Machine-learning estimates, not calculations

surrogate r2SCAN+rVV10 gives monoclinic CuNbO₃ (110) deposited on orthorhombic YF₃ (010) a work of separation of 0.77 J/m².
surrogate r2SCAN+rVV10 predicts that Pca21 ZrO2(210) on Pbca HfO2(011) has a work of separation of 3.54 J/m².
surrogate r2SCAN+rVV10 predicts that Fm-3m Pb(111) on C2/c CaAl4O7(100) (remark: this method failed a lab check: work of separation) has a work of separation of 0.44 J/m².
surrogate r2SCAN+rVV10 gives tetragonal AgIn₅Se₈ (001) deposited on cubic Si (100) a work of separation of 1.12 J/m².
surrogate r2SCAN+rVV10 predicts that hexagonal Pt₂Ge (112̄1) deposited on cubic ScAl₃ (111) has a work of separation of 3.43 J/m².
surrogate r2SCAN+rVV10 predicts that half-Heusler VFeSb (110) deposited on rhombohedral RbLaO₂ (101̄4) has a work of separation of 0.93 J/m².
surrogate r2SCAN+rVV10 predicts that rock-salt LaBi (100) deposited on hexagonal Ti (0001) has a work of separation of 2.07 J/m².
surrogate r2SCAN+rVV10 gives monoclinic Nb₂Se (100) deposited on hexagonal PtSn (101̄0) a work of separation of 1.46 J/m².
surrogate r2SCAN+rVV10 predicts that tetragonal Hf₅Te₄ (110) deposited on rhombohedral LaCuO₃ (011̄2) has a work of separation of 4.88 J/m².
surrogate r2SCAN+rVV10 predicts that α-Ti₃AlC₂ (0001) deposited on orthorhombic Pd₇Se₄ (110) has a work of separation of 4.36 J/m².
surrogate r2SCAN+rVV10 predicts that I4/mcm RbN3(001) on P-4m2 AlInP2(001) [zincblende (100)] has a work of separation of 0.46 J/m².
surrogate r2SCAN+rVV10 gives D03 LaMg₃ (111) deposited on orthorhombic Fe₃C (010) a work of separation of 2.44 J/m².